Estimates for ideal, clean interfaces

hexagonal NiSb(10-10)/orthorhombic MgSiN2(100) / ML-predicted r2SCAN+rVV10 (remark: this method failed a lab check: work of separation) / work of separation W_sep: 0.99 J m-2
tetragonal CuAl2(110)/orthorhombic Cu3Sn(100) / ML-predicted r2SCAN+rVV10 / work of separation W_sep: 2.29 J m-2
Pm-3m FeNi3(111) on Pm-3m LaPd3(110) / ML-predicted r2SCAN+rVV10 / work of separation W_sep: 3.31 J m-2
P4/mmm TiAlN2(001) [rock salt (100)] on R-3m B13C2(0001) / ML-predicted r2SCAN+rVV10 / work of separation W_sep: 2.88 J m-2
orthorhombic Hf3AlN(021)/orthorhombic NiGe(011) / ML-predicted r2SCAN+rVV10 / work of separation W_sep: 3.65 J m-2
cubic Mo3Si(110)/cubic Ni3Ge(110) / ML-predicted r2SCAN+rVV10 / work of separation W_sep: 5.09 J m-2
fluorite-type DyH2(110)/cubic Laves phase YNi2(100) / ML-predicted r2SCAN+rVV10 / work of separation W_sep: 2.06 J m-2
chalcopyrite AgAlTe2(101)/monoclinic PbTi3O7(100) / ML-predicted r2SCAN+rVV10 / work of separation W_sep: 0.38 J m-2